| Compound | Symmetry | Method | Remark | Result |
|---|---|---|---|---|
| NiIn6Zn5 | P1 | ML-DFT (r2SCAN) | - | compression modulus 64 GPa |
| Be19N12S | Pm-3m | ML-hybrid DFT (HSE06) | - | estimated energy band gap 4.44 eV |
| C18H26N2O10P2 | P-1 | ML-hybrid DFT (HSE06) | - | estimated energy band gap 4.10 eV |
| two-layer PdSe2O6 slab | - | ML-r²SCAN+rVV10 | this method failed a lab check | separation work 0.397 J/m² |